# Neural-network predictions for real and hypothetical materials (not calculations)

When the (001) surface plane of V9Se8 [No. 1] is calculated with ML-RPBE, the E_ads(H) from RPBE is -0.01 eV.
We ran ML-RPBE on the (001) surface of Pd4Ag [Fmmm] and found that its E_ads(C) from RPBE is 2.15 eV.
We ran an ML model of the study of adsorption in HSE06+D4 (starting from r²SCAN's structures) on the (001) surface plane of Ca2RhZn [No. 11] and found that its ΔE_ads of O (HSE06-D4) is -1.36 eV.
When the (110) surface plane of ZnSe (zinc selenide) [No. 216] is calculated with an ML model of the study of adsorption in HSE06 (starting from r²SCAN+rVV10's structures), the adsorption energy E_ads of O at the HSE06 level is 2.49 eV.
When the (110) surface plane of C9H16Cl2NO8Pr [No. 2] is calculated with ML-RPBE, the *CO adsorption energy ΔE from RPBE is -0.09 eV.
We ran ML-RPBE on the (112) surface plane of Al2CoSb [No. 139] and found that its E_ads(H) from RPBE is -0.21 eV.
When the (112) surface plane of Co2MoN3 [No. 44] is calculated with an ML model of the study of adsorption in HSE06 (starting from r²SCAN's structures), the adsorption energy E_ads of H at the HSE06 level is -0.80 eV.
When the (001) surface plane of Sr13Zr3 [No. 38] is calculated with ML-RPBE, the E_ads(C) from RPBE is 2.23 eV.